Crystal, Symmetry, Case, Method, Remark, Result
GaN with an AlScN2 overlayer, -, -, ML-r²SCAN with hybrid band edges, a learned potential made the glass; this method failed a lab check, conduction band offset (AlScN2 relative to GaN) 0.63 eV
La6CuSb2(11-20) surface, P-62m, -, ML-DFT (r2SCAN), -, E_surf 0.80 J m⁻²
Ti21Ge11(011) surface, Amm2, -, an ML model of the study of adsorption in HSE06 (starting from r²SCAN's structures), -, HSE06-calculated hydrogen adsorption energy ΔE_H -1.46 eV
Lu4MgNiO8, P1, -, ML-DFT (r2SCAN), -, electron band mass 6.5 m0
NaZnF3, P-42m, -, ML-r²SCAN+rVV10, -, shear modulus 26.2 GPa
rutile-type CoF2 (101) on hexagonal ZnO (10-10), -, -, ML-r²SCAN+rVV10 with HSE06 band edges, -, valence-band edge of CoF2 above that of ZnO -0.02 eV
AsOS, C2/m, "neutral V(O), O-rich", ML-r²SCAN+rVV10, -, formation energy E_f 2.34 eV
Sr4InGaO7, P6_3/mmc, "neutral V(Ga), Ga-rich", ML-DFT (r2SCAN), -, formation energy E_f 8.03 eV
monoclinic YTaO4 (001) on orthorhombic perovskite GdGaO3 (100), -, -, ML-r²SCAN+rVV10 with HSE06 band edges, 4f levels left out, valence-band edge of YTaO4 above that of GdGaO3 0.09 eV
BaAgB3S6, Cc, -, ML-G0W0 with spin-orbit coupling, -, estimated E_gap 4.00 eV
CoNi3Si8(112) surface, I4/mmm, -, ML-DFT-PBEsol, -, E_surf 1.52 J m⁻²
GaN with a Ge0.9Nb0.1O2.05 overlayer, -, -, ML-r²SCAN with hybrid band edges, a learned potential made the glass; this method failed a lab check, conduction band offset (Ge0.9Nb0.1O2.05 relative to GaN) 1.09 eV
Mg2TiWN4, I-4m2, -, ML-DFT (r2SCAN), -, Drude plasma energy ħΩ_p 4.03 eV
Bi2Te3 monolayer on a Ru (11-20) electrode, -, -, ML-r²SCAN+rVV10 with HSE06 band edges, this method failed a lab check, φBn -0.52 eV
BiInFeO6, I-4m2, "neutral O vacancy, O-rich", ML-DFT (r2SCAN), -, formation energy E_f 0.40 eV
Zn2BeS3, Cc, Sb(S), "an ML model of the study of a defect (r²SCAN+rVV10, against HSE06's band edges, with one trapped carrier's self-interaction removed)", further charges may be stable, ΔHf of the defect at EF = E_VBM + Eg/2 in its most favorable growth limit 1.75 eV
Fm-3m Al(110) on I-42d AgAlS2(110), -, -, ML-r²SCAN+rVV10 with HSE06 band edges, this method failed a lab check, φBn 1.25 eV
antifluorite Rh2P (110)/monoclinic Bi2In4S9 (001) stack, -, -, ML-r²SCAN+rVV10, this method failed a lab check, work of separation per unit area 1.45 J m⁻²
Al7BN8, Cm, O(i), "an ML model of the study of a defect (r²SCAN, against HSE06's band edges)", further charges may be stable, ΔHf of the defect at EF = E_VBM + Eg/2 in its most favorable growth limit 3.07 eV
Cu2CdGeSe2S2, Fmm2, "Ru(Cu), under the most favorable growth conditions for the defect", ML-r²SCAN with HSE06 band edges, further charges may be stable, formation energy for EF in the middle of the band gap 2.51 eV
CaYIn4O8, R3m, -, ML-DFT (r2SCAN), -, E_form -2.27 eV/atom
rhombohedral YOF (0001) on tetragonal Si3Ge (110) [diamond structure (100)], -, -, ML-r²SCAN+rVV10 with HSE06 band edges, -, valence-band edge of YOF above that of Si3Ge -3.79 eV
Al (111)–CaTiO3 (100) interface, -, -, ML-r²SCAN+rVV10 with HSE06 band edges, -, φBn 0.02 eV
K2Pt8Si(106) surface, Amm2, -, ML-DFT-PBEsol, -, work function φ 4.21 eV